Estimates from a network trained on simulations (not simulated directly).

| Compound | Space group | Method | E_f [eV/atom] |
|---|---|---|---|
| NiBeTe4 | P2/m | ML-r2SCAN+rVV10 | -0.2 |